The vanadium–lutetium anti-site defect pair in lutetium vanadate (LuVO4) [C2/c] (charge: 0) was studied in ML-r²SCAN, where its energy to exchange two nearby atoms equals 4.1 eV. Within ML-r²SCAN, Si and Rh on each other's sites in La3Rh4Si4 [Immm] (charge: 0) is found to have an energy to exchange two nearby atoms of 1.0 eV. Within ML-r2SCAN+rVV10, the selenium–hafnium anti-site defect pair in hafnium(IV) selenide (HfSe2) [P-3m1] (charge: 0) is found to have an energy to exchange two nearby atoms of 7.8 eV. Within ML-r²SCAN, the boron–barium anti-site defect pair in BiBa4B3S8 [P63/mmc] (charge: 0) is found to have an energy to exchange two nearby atoms of 4.9 eV.